Approximate values from a learned model

When the Sc–Pt antisite pair in Mg2 Pt2 Sc1 in Pmmn, #59 (charge: 0) is calculated with ML-r2SCAN, the formation energy of a close antisite pair is 2.46 eV. We ran ML-r2SCAN on the Ge–Se antisite pair in Ge1 O1 Se1 in P21/c, #14 (charge: 0) and found that its formation energy of a close antisite pair is 3.72 eV. We ran ML-r2SCAN on Al and Mn on each other's sites in MnAl4Pt5 in P4/mmm (charge: 0) and found that its formation energy of a close antisite pair is 0.13 eV. We ran ML-r2SCAN on the Ga–Ni antisite pair in Ga1 La4 Ni3 in R-3m, #166 (charge: 0) and found that its formation energy of a close antisite pair is 0.19 eV. We ran ML-r2SCAN on the Ti–Mg antisite pair in Mg1 N1 Ti3 in Pm-3m, #221 (charge: 0) and found that its formation energy of a close antisite pair is 1.22 eV. When the N–Hf antisite pair in hafnium nitride in I41md, #109 (charge: 0) is calculated with ML-r2SCAN, the formation energy of a close antisite pair is 12.80 eV. When the Ni–S antisite pair in nickel(II) sulfide in P63/mmc, #194 (charge: 0) is calculated with ML-r2SCAN, the formation energy of a close antisite pair is 5.98 eV. When the Ca–Mo antisite pair in Ba1 Ca2 Mo1 N4 in Pmn21, #31 (charge: 0) is calculated with ML-r2SCAN, the formation energy of a close antisite pair is 4.36 eV. When the Mn–Co antisite pair in Co1 Mn1 Ni4 in Pmmm, #47 (charge: 0) is calculated with ML-r2SCAN, the formation energy of a close antisite pair is 0.10 eV. We ran ML-r2SCAN on the Pt–Co antisite pair in Be3 Co3 Li6 O12 Pt1 in P-3, #147 (charge: 0) and found that its formation energy of a close antisite pair is 0.96 eV. When the N–O antisite pair in N7 O1 Ti8 in Fm-3m, #225 (charge: 0) is calculated with ML-r2SCAN, the formation energy of a close antisite pair is -0.12 eV. When the In–Ba antisite pair in Al1 Ba1 In1 S5 Sr1 in P212121, #19 (charge: 0) is calculated with ML-r2SCAN, the formation energy of a close antisite pair is 2.19 eV. We ran ML-r2SCAN on the Ba–Nd antisite pair in Ba1 Nd2 O4 in Pnma, #62 (charge: 0) and found that its formation energy of a close antisite pair is 1.42 eV. When the Ta–Ga antisite pair in Ga2 Ta3 in P4/mbm, #127 (charge: 0) is calculated with ML-r2SCAN, the formation energy of a close antisite pair is 3.49 eV. When the Co–Ge antisite pair in Co7 Ge12 Sr1 in I4/m, #87 (charge: 0) is calculated with ML-r2SCAN, the formation energy of a close antisite pair is 2.25 eV. We ran ML-r2SCAN on the In–Ti antisite pair in In1 La2 O6 Ti1 in P21/c, #14 (charge: 0) and found that its formation energy of a close antisite pair is -0.11 eV. When the Pd–Si antisite pair in Na1 Pd2 Si2 in I4/mmm, #139 (charge: 0) is calculated with ML-r2SCAN, the formation energy of a close antisite pair is 1.19 eV. When the Fe–Mn antisite pair in Co1 Fe1 Mn3 Ti1 in P4/mmm, #123 (charge: 0) is calculated with ML-r2SCAN, the formation energy of a close antisite pair is -0.17 eV. We ran ML-r2SCAN on the Nb–Sn antisite pair in Al2 Nb1 Sn1 in P63/mmc, #194 (charge: 0) and found that its formation energy of a close antisite pair is 2.67 eV. When the Pd–S antisite pair in Na2 Pd1 S1 Se1 in Cmc21, #36 (charge: 0) is calculated with ML-r²SCAN+rVV10, the formation energy of a close antisite pair is 2.64 eV. When Al and Fe on each other's sites in Mn2FeAl in Fm-3m (charge: 0) is calculated with ML-r2SCAN, the formation energy of a close antisite pair is 0.07 eV. We ran ML-r2SCAN on the Sn–Ti antisite pair in Ba5 O15 Sn1 Ti4 in Cm, #8 (charge: 0) and found that its formation energy of a close antisite pair is -0.09 eV. When the V–Ta antisite pair in Si1 Ta1 Te4 V3 in Ama2, #40 (charge: 0) is calculated with ML-r2SCAN, the formation energy of a close antisite pair is 0.88 eV. When the Ti–Hf antisite pair in ordered Hf0.25Ti0.75C in Pm-3m, #221 (charge: 0) is calculated with ML-r2SCAN, the formation energy of a close antisite pair is -0.09 eV.